Mg$_2$Mn$_2$ZnF$_{10}$ (P$\bar{6}$2m, hexagonal) by ML-r2SCAN+U => vib. free energy (600 K) -79 meV atom⁻¹